{"compound": "RhAs₂ (rhodium diarsenide)", "space_group": "P2₁/c, monoclinic", "system": "C_As", "method": "ML-r2SCAN with HSE06 band edges", "remark": "further charges may be stable", "trap level Et − Ev (0/-) [eV]": 0.03}
{"compound": "Zn₂SnO₄ (zinc orthostannate)", "space_group": "Cmmm, orthorhombic", "method": "ML-HSE06 hybrid DFT", "high-frequency dielectric constant": 3.87}
{"compound": "amorphous Ga56Y23Fe21 oxynitride with 40% N", "method": "ML-r2SCAN+rVV10", "remark": "a learned potential made the glass", "E [GPa]": 116}
{"compound": "Be₃WMo₂N₆", "space_group": "Cc, monoclinic", "method": "ML-r2SCAN meta-GGA", "r2SCAN-calculated ε_inf": 11.6}
{"compound": "NaCuB₂O₇", "space_group": "C2, monoclinic", "method": "ML-HSE06 hybrid DFT", "estimated VBM–CBM gap [eV]": 1.93}
{"compound": "non-crystalline Zr–Hf–Al–Si–O–N (25.7 at.% Zr, 4.6 at.% Hf, 2.8 at.% Al, 2.1 at.% Si, 56.4 at.% O and 8.4 at.% N)", "method": "ML-r2SCAN meta-GGA", "remark": "a learned potential made the glass", "static dielectric constant ε0": 22.3}
{"compound": "1L GeS on a TaSe₂ electrode", "method": "ML-r2SCAN+rVV10", "energy per unit area to separate the interface into unrelaxed slabs [J m⁻²]": 0.33}
{"compound": "YCu₃Sb₃", "space_group": "P6₃/mmc, hexagonal", "method": "ML-r2SCAN+rVV10", "estimated VBM–CBM gap [eV]": 0.00}